Output of a DFT surrogate for possibly hypothetical materials (not first-principles results):

We ran ML-r2SCAN meta-GGA on La2Ni3/BeTe(110) and found that its specific interfacial energy is -1.4 J/m^2.
When tetragonal AgHg2AlSe4 (I-4, No. 82) is calculated with ML-r2SCAN meta-GGA, the isotope-pure κph at room temperature, averaged over directions (BTE, r2SCAN) is 0.4 W m⁻¹ K⁻¹.